Values estimated by a neural network for known or invented materials:

| compound | method | remark | Vt shift [V] |
|---|---|---|---|
| a-SiO₂/a-HfO₂ (oxide layer: 50% Ce + 50% Pm) | ML-r2SCAN | a learned potential made the glass; this method failed a lab check; the HfO2 is largely crystalline | -0.506 |
| a-SiO₂/a-HfO₂ (oxide layer: 50% Al + 50% Tm) | ML-r2SCAN | a learned potential made the glass; this method failed a lab check; the HfO2 is largely crystalline | -0.090 |
| a-SiO₂/a-HfO₂ (oxide layer: 75% Nb + 25% Li) | ML-r2SCAN | a learned potential made the glass; this method failed a lab check; the HfO2 is largely crystalline | -0.434 |
| a-SiO₂/a-HfO₂ (oxide layer: 75% Dy + 25% Sm) | ML-r2SCAN | a learned potential made the glass; this method failed a lab check; the HfO2 is largely crystalline | -0.415 |
| a-SiO₂/a-HfO₂ (oxide layer: 50% La + 50% Th) | ML-r2SCAN | a learned potential made the glass; this method failed a lab check; the HfO2 is largely crystalline | -0.515 |
| a-SiO₂/a-HfO₂ (oxide layer: 75% Na + 25% Ti) | ML-r2SCAN | a learned potential made the glass; this method failed a lab check; the HfO2 is largely crystalline | -1.326 |
| amorphous SiO2/HfO2 with an oxide layer of 75% Rb and 25% Sr | ML-r2SCAN | a learned potential made the glass; this method failed a lab check; the HfO2 is largely crystalline | -2.014 |
| amorphous SiO₂/HfO₂ interface with 3.6×10¹⁴ cations per cm² (50% Pm, 50% Cs) added as an oxide layer | ML-r2SCAN | a learned potential made the glass; this method failed a lab check; the HfO2 is largely crystalline | -1.257 |
| a-SiO₂/a-HfO₂ (oxide layer: 50% C + 50% Dy) | ML-r2SCAN | a learned potential made the glass; this method failed a lab check; the HfO2 is largely crystalline | -0.403 |
| amorphous SiO2/HfO2 with an oxide layer of 75% Ce and 25% Ca | ML-r2SCAN | a learned potential made the glass; this method failed a lab check; the HfO2 is largely crystalline | -0.546 |
| a-SiO₂/a-HfO₂ (oxide layer: 75% Tb + 25% Te) | ML-r2SCAN | a learned potential made the glass; this method failed a lab check; the HfO2 is largely crystalline | -0.435 |
| SiO₂/HfO₂ (amorphous, dipole layer: Zr oxide, cation dose: 10.9×10¹⁴/cm²) | ML-r2SCAN | a learned potential made the glass; this method failed a lab check; the HfO2 is largely crystalline | -0.091 |
| a-SiO₂/a-HfO₂ (oxide layer: 50% Th + 50% Ra) | ML-r2SCAN | a learned potential made the glass; this method failed a lab check; the HfO2 is largely crystalline | -0.796 |
| a-SiO₂/a-HfO₂ (oxide layer: 75% Sr + 25% Tc) | ML-r2SCAN | a learned potential made the glass; this method failed a lab check; the HfO2 is largely crystalline | -0.868 |
| a-SiO₂/a-HfO₂ (oxide layer: 75% C + 25% Dy) | ML-r2SCAN | a learned potential made the glass; this method failed a lab check; the HfO2 is largely crystalline | -0.499 |
| a-SiO₂/a-HfO₂ (oxide layer: 50% Ac + 50% P) | ML-r2SCAN | a learned potential made the glass; this method failed a lab check; the HfO2 is largely crystalline | -0.501 |
| a-SiO₂/a-HfO₂ (oxide layer: 50% C + 50% Eu) | ML-r2SCAN | a learned potential made the glass; this method failed a lab check; the HfO2 is largely crystalline | -0.487 |
| a-SiO₂/a-HfO₂ (oxide layer: 75% In + 25% Ag) | ML-r2SCAN | a learned potential made the glass; this method failed a lab check; the HfO2 is largely crystalline | -0.479 |
| SiO₂/HfO₂ (amorphous, dipole layer: Nd oxide, cation dose: 3.6×10¹⁴/cm²) | ML-r2SCAN | a learned potential made the glass; this method failed a lab check; the HfO2 is largely crystalline | -0.574 |
| amorphous SiO2/HfO2 with an oxide layer of 75% Ge and 25% Pa | ML-r2SCAN | a learned potential made the glass; this method failed a lab check; the HfO2 is largely crystalline | -0.129 |
| amorphous SiO2/HfO2 with an oxide layer of Ge | ML-r2SCAN | a learned potential made the glass; this method failed a lab check; the HfO2 is largely crystalline | -0.060 |
| a-SiO₂/a-HfO₂ (oxide layer: 75% Nb + 25% La) | ML-r2SCAN | a learned potential made the glass; this method failed a lab check; the HfO2 is largely crystalline | -0.280 |
| a-SiO₂/a-HfO₂ (oxide layer: 75% Dy + 25% Rb) | ML-r2SCAN | a learned potential made the glass; this method failed a lab check; the HfO2 is largely crystalline | -0.798 |
| amorphous SiO₂/HfO₂ interface with 10.9×10¹⁴ cations per cm² (50% Ta, 50% Lu) added as an oxide layer | ML-r2SCAN | a learned potential made the glass; this method failed a lab check; the HfO2 is largely crystalline | -0.075 |
| a-SiO₂/a-HfO₂ (oxide layer: 75% Yb + 25% Dy) | ML-r2SCAN | a learned potential made the glass; this method failed a lab check; the HfO2 is largely crystalline | -0.300 |
| a-SiO₂/a-HfO₂ (oxide layer: 75% Pa + 25% Sm) | ML-r2SCAN | a learned potential made the glass; this method failed a lab check; the HfO2 is largely crystalline | -0.199 |
| amorphous SiO2/HfO2 with an oxide layer of 75% B and 25% Tc | ML-r2SCAN | a learned potential made the glass; this method failed a lab check; the HfO2 is largely crystalline | -0.252 |
| amorphous SiO2/HfO2 with an oxide layer of N, at 10.9×10¹⁴ cations/cm² | ML-r2SCAN | a learned potential made the glass; this method failed a lab check; the HfO2 is largely crystalline | -0.929 |
| a-SiO₂/a-HfO₂ (oxide layer: 50% Mg + 50% Tl) | ML-r2SCAN | a learned potential made the glass; this method failed a lab check; the HfO2 is largely crystalline | -0.831 |
| a-SiO₂/a-HfO₂ (oxide layer: 75% Ac + 25% Ga) | ML-r2SCAN | a learned potential made the glass; this method failed a lab check; the HfO2 is largely crystalline | -0.498 |
| amorphous SiO2/HfO2 with an oxide layer of 75% Pa and 25% V | ML-r2SCAN | a learned potential made the glass; this method failed a lab check; the HfO2 is largely crystalline | -0.258 |
| a-SiO₂/a-HfO₂ (oxide layer: 50% Dy + 50% Ti) | ML-r2SCAN | a learned potential made the glass; this method failed a lab check; the HfO2 is largely crystalline | -0.193 |